Neural-network predictions (not first-principles results)

Crystal, Symmetry, Method, Shear modulus [GPa]
Cl₄N₃NpS₄, P-1, ML-r2SCAN+rVV10, 7.3